Surrogate-model predictions for known or invented materials:

compound	functional	remark	contact angle [degrees]
film of RuAl (110) on TiO2-terminated SrTiO$_{3}$ (001)	ML-r²SCAN+rVV10	this method failed a lab check	113